Values estimated by a neural network for real and hypothetical materials

formula  functional  remark  work of separation (WoS) [J m-2]
La (001)/WO3 (001) (monoclinic tungsten trioxide structure) interface  ML-r2SCAN+rVV10  this method failed a lab check  3.60
Ga (010)/Ta2Si (112) (CuAl2 structure) interface  ML-r2SCAN+rVV10  this method failed a lab check  2.94